Estimates, from a fitted model

compound | ML-estimated thermal conductivity [W/(m K)]
NiSnTa is 10.8
InTiTe3 is 0.70
monoclinic ZrK2S3 (P21/m, no. 11) is 1.65
Nd2Ge2O7 is 2.21
I2O7 is 5.6
La5O3 is 13.8
Rb2TiTeO6 is 2.47
Ag3SiP7 is 1.60
K2DyC2Cl13 is 0.69
Co0.75Ni0.25Bi is 10.8
YbTb3P4 is 3.19
Er6BiAs is 0.93
K2PdSe9.5S0.5 is 0.80
ZrMn2As12 is 2.20
GdI is 1.43
Ag9Sb7Se12S3 is 0.234
Cs3BeAg4As3 is 0.86
CaIr0.97Rh0.03O3 is 3.93
tetragonal HgAlTe2 (P4/nmm, no. 129) is 0.99
cubic NaGe2Sb (Fm-3m, no. 225) is 4.77
H2Co is 24.9
Sr4SbPO is 1.16
Fe2SnCl6O is 1.10
C0.75N0.25 is 36.4
HfFe4C4 is 6.1
Al2Ni is 91
monoclinic K8Ga6N2S9F2 (P21/c, no. 14) is 1.08
CdH2 is 3.70
Yb0.2Sc1.8Si2O7 is 6.5
rhombohedral CrSiB3 (R-3, no. 148) is 25.2
Ca3Ga2P4 is 3.05
RbCo2Br5 is 0.91